According to ML-r2SCAN, Ge–Sb–S glass (23 at.% Ge, 14 at.% Sb and 63 at.% S) (remark: a learned potential made the glass) has a static dielectric constant of 10. At the ML-r2SCAN level, Si0.68La0.17Al0.15Ox glass (remark: a learned potential made the glass) shows a static dielectric constant of 7.2. At the ML-r2SCAN level, Ga–In–Se glass (39 at.% Ga, 26 at.% In and 35 at.% Se) (remark: a learned potential made the glass) shows a static dielectric constant of 22. According to ML-r2SCAN, Ta0.73Ba0.21Ti0.06Ox glass (remark: a learned potential made the glass) has a static dielectric constant of 18. At the ML-r2SCAN level, amorphous In27Si26Zn24Sn23 oxide (remark: a learned potential made the glass) shows a static dielectric constant of 12. According to ML-r2SCAN, amorphous Ta55Ni31Al14 oxide (remark: a learned potential made the glass) has a static dielectric constant of 15. At the ML-r2SCAN level, Hf0.69Al0.2B0.11Ox glass (remark: a learned potential made the glass) shows a static dielectric constant of 16. According to ML-r2SCAN, La–As–Te glass (32 at.% La, 53 at.% As and 15 at.% Te) (remark: a learned potential made the glass) has a static dielectric constant of 24. At the ML-r2SCAN level, amorphous Ge58Pb42 oxide (remark: a learned potential made the glass) shows a static dielectric constant of 13. At the ML-r2SCAN level, Hf0.31Al0.31Si0.29Zr0.09Ox glass (remark: a learned potential made the glass) shows a static dielectric constant of 11. According to ML-r2SCAN, amorphous Si60Al17Zn14B9 oxide (remark: a learned potential made the glass) has a static dielectric constant of 5.1. At the ML-r2SCAN level, Si-Mg-La-O-N glass (cation ratio Si:Mg:La = 52:24:24, N/(N+O) = 0.36) (remark: a learned potential made the glass) shows a static dielectric constant of 13. At the ML-r2SCAN level, germanium tin oxide glass (Sn/(Ge+Sn) = 0.12) (remark: a learned potential made the glass) shows a static dielectric constant of 6.5. According to ML-r2SCAN, amorphous Bi87La13 oxide (remark: a learned potential made the glass) has a static dielectric constant of 24. At the ML-r2SCAN level, amorphous Zr83Al12Sc5 oxynitride with 20% N (remark: a learned potential made the glass) shows a static dielectric constant of 24. According to ML-r2SCAN, amorphous Nb83N17 oxide (remark: a learned potential made the glass) has a static dielectric constant of 24. According to ML-r2SCAN, Mg-B-Si-Al-O-N glass (cation ratio Mg:B:Si:Al = 42:31:21:6, N/(N+O) = 0.2) (remark: a learned potential made the glass) has a static dielectric constant of 7.4. At the ML-r2SCAN level, Si-Mg-Ta-O-N glass (cation ratio Si:Mg:Ta = 59:33:8, N/(N+O) = 0.44) (remark: a learned potential made the glass) shows a static dielectric constant of 9. According to ML-r2SCAN, Ge–Te–Se glass (35 at.% Ge, 31 at.% Te and 34 at.% Se) (remark: a learned potential made the glass) has a static dielectric constant of 16. According to ML-r2SCAN, Al–Si–Se glass (22 at.% Al, 45 at.% Si and 33 at.% Se) (remark: a learned potential made the glass) has a static dielectric constant of 11. At the ML-r2SCAN level, Al-Hf-O-N glass (cation ratio Al:Hf = 89:11, N/(N+O) = 0.16) (remark: a learned potential made the glass) shows a static dielectric constant of 10. At the ML-r2SCAN level, arsenic-selenium glass (80 at.% As and 20 at.% Se) (remark: a learned potential made the glass) shows a static dielectric constant of 14. At the ML-r2SCAN level, Te0.41Pb0.25Bi0.19Ti0.15Ox glass (remark: a learned potential made the glass) shows a static dielectric constant of 24. According to ML-r2SCAN, Zr0.56Zn0.35Ge0.09Ox glass (remark: a learned potential made the glass) has a static dielectric constant of 19. At the ML-r2SCAN level, Ge–Te–Se glass (47 at.% Ge, 27 at.% Te and 26 at.% Se) (remark: a learned potential made the glass) shows a static dielectric constant of 26. According to ML-r2SCAN, La–S glass (23 at.% La and 77 at.% S) (remark: a learned potential made the glass) has a static dielectric constant of 16. At the ML-r2SCAN level, NbZrOx glass (Nb:Zr = 79:21) (remark: a learned potential made the glass) shows a static dielectric constant of 23. According to ML-r2SCAN, SiZnOx glass (Si:Zn = 85:15) (remark: a learned potential made the glass) has a static dielectric constant of 4.6. At the ML-r2SCAN level, Mg0.52Sn0.41Si0.07Ox glass (remark: a learned potential made the glass) shows a static dielectric constant of 12. At the ML-r2SCAN level, Lu0.29Si0.27Hf0.24Al0.2Ox glass (remark: a learned potential made the glass) shows a static dielectric constant of 11. According to ML-r2SCAN, Ag–P–Te–Se glass (66 at.% Ag, 10 at.% P, 13 at.% Te and 11 at.% Se) (remark: a learned potential made the glass) has a static dielectric constant of 22. At the ML-r2SCAN level, Si0.66Ga0.22Al0.12Ox glass (remark: a learned potential made the glass) shows a static dielectric constant of 5.1.